Machine-learning estimates, not calculations

{"formula": "ZB gallium arsenide", "case": "complex of an O-for-As substitution and a Sc-for-Ga substitution (OAs–ScGa)", "xc": "estimated HSE06", "binding energy (positive if bound) for O_As^{+} + Sc_Ga^{0} -> (O_As-Sc_Ga)^{+} [eV]": 0.75}
{"formula": "α-Al2O3", "sg": "R-3c", "case": "interstitial Al next to interstitial Cu", "xc": "ML-estimated HSE06", "binding energy (positive if bound) for p-type limit, E_F = E_v [eV]": -2.44}
{"formula": "beta-Si3N4", "sg": "P63/m", "case": "C on Si's site next to interstitial Li", "xc": "ML-predicted HSE06", "binding energy (positive if bound) for C_Si^{2-} + Li_i^{+} -> (C_Si-Li_i)^{-} [eV]": 3.06}
{"formula": "wurtzite gallium nitride", "sg": "P63mc, #186", "case": "complex of a Hf-for-Ga substitution and a N self-interstitial (Hf_Ga–N_i)", "xc": "surrogate HSE06", "binding energy (positive if bound) for neutral pair from neutral constituents [eV]": 2.07}
{"formula": "α-SnO", "sg": "P4/nmm", "case": "Ba on Sn's site next to interstitial Mn", "xc": "surrogate HSE06", "binding energy (positive if bound) for Ba_Sn^{0} + Mn_i^{2+} -> (Ba_Sn-Mn_i)^{2+} [eV]": 0.05}
{"formula": "alpha-germanium", "case": "complex of O on a lattice site and K at an interstitial site (O_Ge–K_i)", "xc": "surrogate HSE06", "binding energy (positive if bound) for neutral pair from neutral constituents [eV]": 1.34}
{"formula": "cuprite (cuprous oxide)", "case": "complex of a Sc-for-Cu substitution and a vacancy on the O sublattice (ScCu–VO)", "xc": "surrogate HSE06", "binding energy (positive if bound) for neutral pair from neutral constituents [eV]": 0.26}
{"formula": "HfZrO4", "sg": "Pc", "case": "Y on Hf's site next to a vacancy of Hf, an ordered alloy", "xc": "surrogate HSE06", "binding energy (positive if bound) for Y_Hf^{-} + V_Hf^{2-} -> (Y_Hf-V_Hf)^{3-} [eV]": 0.05}
{"formula": "beta-silicon carbide", "case": "complex of a Be-for-Si substitution and a Se-for-Si substitution (BeSi–SeSi)", "xc": "ML-estimated HSE06", "binding energy (positive if bound) for Be_Si^{2-} + Se_Si^{2+} -> (Be_Si-Se_Si)^{0} [eV]": 1.98}
{"formula": "zinc-blende Si0.5Ge0.5", "sg": "F-43m, #216", "case": "complex of an Ag-for-Si substitution and Cr at an interstitial site (Ag_Si–Cr_i), an ordered alloy", "xc": "ML-estimated HSE06", "binding energy (positive if bound) for n-type limit, E_F = E_c [eV]": 1.03}
{"formula": "beta-gallium oxide", "case": "complex of a Cl-for-O substitution and a Mo-for-Ga substitution (ClO–MoGa)", "xc": "surrogate HSE06", "binding energy (positive if bound) for Cl_O^{+} + Mo_Ga^{3+} -> (Cl_O-Mo_Ga)^{4+} [eV]": -1.36}
{"formula": "rutile tin dioxide", "sg": "P42/mnm, #136", "case": "complex of a F-for-O substitution and a Mg-for-Sn substitution (FO–MgSn)", "xc": "ML-estimated HSE06", "binding energy (positive if bound) for neutral pair from neutral constituents [eV]": 3.07}
{"formula": "HfO2 (hafnium oxide)", "sg": "Pca21, #29", "case": "complex of a Lu-for-Hf substitution and a Ti-for-Hf substitution (LuHf–TiHf)", "xc": "ML-HSE06", "binding energy (positive if bound) for Lu_Hf^{-} + Ti_Hf^{-} -> (Lu_Hf-Ti_Hf)^{2-} [eV]": -0.11}
{"formula": "c-indium oxide", "case": "complex of a Fe-for-In substitution and F at an interstitial site (Fe_In–F_i)", "xc": "ML-HSE06", "binding energy (positive if bound) for Fermi level at the host's own trapped hole's level [eV]": 0.13}
{"formula": "Si2N2O (disilicon dinitride oxide)", "sg": "Cmc21, #36", "case": "complex of a C-for-Si substitution and a Mg-for-Si substitution (CSi–MgSi)", "xc": "estimated HSE06", "binding energy (positive if bound) for C_Si^{2-} + Mg_Si^{2-} -> (C_Si-Mg_Si)^{4-} [eV]": -1.32}
{"formula": "2H-WS2", "sg": "P63/mmc", "case": "Zn on W's site next to Zr on W's site", "xc": "estimated HSE06", "binding energy (positive if bound) for neutral pair from neutral constituents [eV]": 0.61}
{"formula": "cubic BAs", "sg": "F-43m", "case": "As on B's site next to N on As's site", "xc": "ML-predicted HSE06", "binding energy (positive if bound) for As_B^{0} + N_As^{0} -> (As_B-N_As)^{0} [eV]": 1.81}
{"formula": "rutile GeO2", "sg": "P42/mnm", "case": "La on Ge's site next to a vacancy of O", "xc": "ML-HSE06", "binding energy (positive if bound) for La_Ge^{0} + V_O^{2+} -> (La_Ge-V_O)^{2+} [eV]": 1.55}
{"formula": "monoclinic ZrO2", "sg": "P21/c", "case": "Nb on Zr's site next to W on Zr's site", "xc": "ML-predicted HSE06", "binding energy (positive if bound) for Nb_Zr^{+} + W_Zr^{2+} -> (Nb_Zr-W_Zr)^{3+} [eV]": -0.14}
{"formula": "wurtzite aluminum nitride", "sg": "P63mc, #186", "case": "complex of a Cl-for-N substitution and a N self-interstitial (Cl_N–N_i)", "xc": "ML-estimated HSE06", "binding energy (positive if bound) for Cl_N^{2+} + N_i^{-} -> (Cl_N-N_i)^{+} [eV]": 1.76}
{"formula": "silicon-I", "case": "complex of Zn on a lattice site and Na at an interstitial site (Zn_Si–Na_i)", "xc": "ML-estimated HSE06", "binding energy (positive if bound) for neutral pair from neutral constituents [eV]": 1.58}
{"formula": "bromellite (beryllium oxide)", "case": "complex of a Sc-for-Be substitution and a vacancy on the Be sublattice (ScBe–VBe)", "xc": "surrogate HSE06", "binding energy (positive if bound) for Sc_Be^{+} + V_Be^{-} -> (Sc_Be-V_Be)^{0} [eV]": 1.41}
{"formula": "zircon (ZrSiO4)", "case": "complex of a P-for-Si substitution and a Sn-for-Si substitution (PSi–SnSi)", "xc": "ML-HSE06", "binding energy (positive if bound) for P_Si^{+} + Sn_Si^{0} -> (P_Si-Sn_Si)^{+} [eV]": 0.08}
{"formula": "molybdenite (molybdenum disulfide)", "sg": "P63/mmc, #194", "case": "complex of a Nb-for-Mo substitution and a Ti-for-Mo substitution (NbMo–TiMo)", "xc": "estimated HSE06", "binding energy (positive if bound) for E_F = E_v + E_g/2 [eV]": -0.6}
{"formula": "C (carbon)", "sg": "Fd-3m, #227", "case": "complex of Mg on a lattice site and Zr on a lattice site (MgC–ZrC)", "xc": "ML-HSE06", "binding energy (positive if bound) for Mg_C^{2-} + Zr_C^{0} -> (Mg_C-Zr_C)^{2-} [eV]": 0.77}
{"formula": "zinc-blende ZnS", "sg": "F-43m", "case": "Hf on Zn's site next to interstitial H", "xc": "ML-predicted HSE06", "binding energy (positive if bound) for neutral pair from neutral constituents [eV]": 2.07}
{"formula": "cubic yttrium oxide", "sg": "Ia-3, #206", "case": "complex of an Al-for-Y substitution and K at an interstitial site (Al_Y–K_i)", "xc": "ML-estimated HSE06", "binding energy (positive if bound) for Al_Y^{-} + K_i^{0} -> (Al_Y-K_i)^{-} [eV]": 0.84}
{"formula": "alpha-quartz silica", "case": "complex of Fe at an interstitial site and Li at an interstitial site (Fe_i–Li_i)", "xc": "ML-predicted HSE06", "binding energy (positive if bound) for neutral pair from neutral constituents [eV]": 1.2}
{"formula": "hexagonal lanthanum oxide", "case": "complex of a N-for-O substitution and a Sn-for-La substitution (NO–SnLa)", "xc": "estimated HSE06", "binding energy (positive if bound) for neutral pair from neutral constituents [eV]": 2.76}
{"formula": "zinc-blende cadmium telluride", "sg": "F-43m, #216", "case": "complex of a Nb-for-Cd substitution and vanadium at an interstitial site", "xc": "ML-predicted HSE06", "binding energy (positive if bound) for Nb_Cd^{+} + vanadium_i^{+} -> (Nb_Cd-vanadium_i)^{2+} [eV]": -0.04}
{"formula": "zinc-blende boron nitride", "case": "complex of F at an interstitial site and H at an interstitial site (F_i–H_i)", "xc": "ML-HSE06", "binding energy (positive if bound) for F_i^{0} + H_i^{+} -> (F_i-H_i)^{+} [eV]": 1.3}
{"formula": "HfSiO4", "sg": "I41/amd", "case": "Ba on Si's site next to W on Si's site", "xc": "ML-HSE06", "binding energy (positive if bound) for Ba_Si^{2-} + W_Si^{-} -> (Ba_Si-W_Si)^{3-} [eV]": -0.35}